Rough figures, taken from calculations and perturbed at random.

Going by approximate DFT-HSE06, the (0/+1) charge transition level above the VBM for the oxygen-vacancy pair (O_N–V_Ga) in wurtzite GaN (P6_3mc) should be about 1.4 eV.
If you need the (0/+1) charge transition level above the VBM for the lanthanum-silicon pair (La_Hf–Si_Hf) in polar orthorhombic HfO2 (Pca2_1) (remark: the host may rearrange around La_Hf–Si_Hf(+1)), approximate PBE0 gives 0.77 eV.
Approximate PBE0 | substitutional nitrogen on the oxygen site in MgO (magnesium oxide) (Fm-3m) | (0/+1) charge transition level above the VBM | 1.9 eV
The value we adopt for the approximate DFT-HSE06 (-1/0) charge transition level above the VBM of the hafnium-hafnium pair (Hf_Si–Hf_Si) in alpha-quartz SiO2 (P3_221) is about 6.76 eV.
In approximate DFT-r2SCAN, the (+6/+8) charge transition level above the VBM associated with C on O's site next to S on O's site in monoclinic HfO2 (P21/c) (remark: the host may rearrange around C_O–S_O(+8); C_O–S_O(+8) may not be converged; C_O–S_O(+6) may not be converged; a level of C_O–S_O may be missing) is -0.15 eV.
Entry for C on O's site next to Ca on Al's site in alpha-Al2O3 (R-3c) (remark: the host may rearrange around C_O–Ca_Al(+2)): approximate DFT-HSE06 (+1/+2) charge transition level above the VBM = about 2.21 eV.
Evaluating the (+2/+3) charge transition level above the VBM for the silicon-vacancy pair (Si_In–V_In) in bixbyite In2O3 (Ia-3) (remark: the host may rearrange around Si_In–v_In(+3); the host may rearrange around Si_In–v_In(+2)) with approximate DFT-HSE06 gives 0.48 eV.
Going by approximate DFT-r2SCAN, the (-3/-1) charge transition level above the VBM for the boron-tin pair (B_Si–Sn_Si) in alpha-quartz SiO2 (P3_221) (remark: the host may rearrange around B_Si–Sn_Si(-3); B_Si–Sn_Si(-3) may not be converged) should be 6.02 eV.
In the approximate DFT-HSE06 description of the nitrogen-hydrogen pair (N_O–H_i) in cubic Y2O3 (Ia-3) (remark: the host may rearrange around N_O–H_i(+5); N_O–H_i(+5) may not be converged), the (+4/+5) charge transition level above the VBM is 0.84 eV.
Note that the approximate DFT-r2SCAN (+2/+4) charge transition level above the VBM for the sulfur-vacancy pair (S_O–V_O) in monoclinic HfO2 (remark: a level of S_O–v_O may be missing) is about 1.1 eV.
For a system consisting of the nitrogen-zirconium pair (N_O–Zr_Al) in alpha-Al2O3, the approximate DFT-HSE06 (+1/+2) charge transition level above the VBM is about 1.21 eV.
With the approximate DFT-r2SCAN functional, the (-2/-1) charge transition level above the VBM for the aluminum-niobium pair (Al_Hf–Nb_Hf) in m-HfO2 works out to 3.89 eV.
Result for the carbon-carbon pair (C_N–C_N) in wurtzite GaN (P6_3mc), approximate DFT-r2SCAN level, (-2/-1) charge transition level above the VBM: about 1.22 eV.
The (-2/-1) charge transition level above the VBM for the hafnium-vacancy pair (Hf_Zr–V_O) in monoclinic ZrO2 (P2_1/c) (remark: at or just beyond a band edge in HSE06), according to approximate PBE0, is about 5.9 eV.
Density functional theory with approximate DFT-HSE06 puts the (0/+1) charge transition level above the VBM for substitutional silver on the zinc site in wurtzite ZnO (P6_3mc) at about 0.23 eV.
The approximate PBE0 value of the (-1/0) charge transition level above the VBM for the lithium-zirconium pair (Li_Ga–Zr_Ga) in beta-Ga2O3 is about 1.05 eV.
